Machine-learning estimates, not calculations

{"formula": "I4/mcm Ta2Si(211) on Pm-3m PaIr3(111)", "xc": "ML-estimated r2SCAN+rVV10", "work of separation [J/m²]": 4.4}
{"formula": "W5Si3(100) (I4/mcm) on a Cr3Si(100) (Pm-3n) substrate", "xc": "ML-estimated r2SCAN+rVV10", "work of separation [J/m²]": 3.5}
{"formula": "VH2(111) (Fm-3m) on a BeTe(111)A (F-43m) substrate", "xc": "ML-estimated r2SCAN+rVV10", "remark": "this method failed a lab check: work of separation", "work of separation [J/m²]": 0.8}
{"formula": "ZnAl2O4(110) (Fd-3m) on a LaGaO3(100) (Pnma) substrate", "xc": "ML-estimated r2SCAN+rVV10", "work of separation [J/m²]": 3.2}
{"formula": "Co2MnGa(100) (Fm-3m) on an AgAlSe2(101) (I-42d) substrate", "xc": "ML-estimated r2SCAN+rVV10", "remark": "this method failed a lab check: work of separation", "work of separation [J/m²]": 1.9}
{"formula": "CoSi(100) (P213) on a P(010) (Cmce) substrate", "xc": "ML-estimated r2SCAN+rVV10", "remark": "this method failed a lab check: work of separation", "work of separation [J/m²]": 1.3}
{"formula": "SnS2(0001) (P-3m1) on a Rb2CaH4(001) (I4/mmm) substrate", "xc": "ML-estimated r2SCAN+rVV10", "work of separation [J/m²]": 0.2}
{"formula": "P6/mmm TaB2(10-12) on P-6m2 GaSe(0001)", "xc": "ML-estimated r2SCAN+rVV10", "remark": "this method failed a lab check: work of separation", "work of separation [J/m²]": 0.8}
{"formula": "PtCoO2(01-12) (R-3m) on a LiAlGe(110) (F-43m) substrate", "xc": "ML-estimated r2SCAN+rVV10", "remark": "this method failed a lab check: work of separation", "work of separation [J/m²]": 2.1}
{"formula": "TaN(10-10) (P-62m) on a HfZrO4(102) (P21) [ferroelectric hafnia (210)] substrate", "xc": "ML-estimated r2SCAN+rVV10", "remark": "this method failed a lab check: work of separation", "work of separation [J/m²]": 3}
{"formula": "MoP(0001) (P-6m2) on a LaBi(100) (Fm-3m) substrate", "xc": "ML-estimated r2SCAN+rVV10", "work of separation [J/m²]": 2.4}
{"formula": "film of Au(001) on HfO2(210) (polar orthorhombic hafnia structure)", "xc": "ML-estimated r2SCAN+rVV10", "remark": "this method failed a lab check: a work of adhesion's change between two substrates", "work of separation [J/m²]": 1}
{"formula": "Ta(100) (Im-3m) on a ZrGe(110) (Pnma) substrate", "xc": "ML-estimated r2SCAN+rVV10", "work of separation [J/m²]": 3.5}
{"formula": "Fe4N(110) (Pm-3m) on a FeP2(001) (Pnnm) substrate", "xc": "ML-estimated r2SCAN+rVV10", "remark": "this method failed a lab check: work of separation", "work of separation [J/m²]": 3.5}
{"formula": "MgB2(0001) (P6/mmm) on a Ni3Sn4(20-1) (C2/m) substrate", "xc": "ML-estimated r2SCAN+rVV10", "work of separation [J/m²]": 3}
{"formula": "SrF2(110) (Fm-3m) on a CaSnO3(100) (Pnma) substrate", "xc": "ML-estimated r2SCAN+rVV10", "work of separation [J/m²]": 1}
{"formula": "NiAl(110) (Pm-3m) on a Ba3SnO(110) (Pm-3m) substrate", "xc": "ML-estimated r2SCAN+rVV10", "work of separation [J/m²]": 1}
{"formula": "Pm-3m Fe4N(100) on P63/mmc Mg(10-10)", "xc": "ML-estimated r2SCAN+rVV10", "work of separation [J/m²]": 2.5}
{"formula": "P6/mmm YB2(10-11) on I4/mmm Bi2O2Se(103)", "xc": "ML-estimated r2SCAN+rVV10", "remark": "this method failed a lab check: work of separation", "work of separation [J/m²]": 2.2}
{"formula": "Y2BiO2(101) (I4/mmm) on a VNi3(001) (I4/mmm) substrate", "xc": "ML-estimated r2SCAN+rVV10", "work of separation [J/m²]": 2.2}
{"formula": "Pt6Si5(001) (P21/m) on an Ar(100) (Fm-3m) substrate", "xc": "ML-estimated r2SCAN+rVV10", "remark": "this method failed a lab check: work of separation", "work of separation [J/m²]": 0.2}
{"formula": "P6/mmm CoSn(0001) on Im-3m Li(110)", "xc": "ML-estimated r2SCAN+rVV10", "work of separation [J/m²]": 2}
{"formula": "KNbO3(100) (Amm2) on a SrTiO3(110) (Pm-3m) substrate", "xc": "ML-estimated r2SCAN+rVV10", "work of separation [J/m²]": 0.8}
{"formula": "WB(001) (I41/amd) on a TiAl3(001) (I4/mmm) substrate", "xc": "ML-estimated r2SCAN+rVV10", "work of separation [J/m²]": 4.2}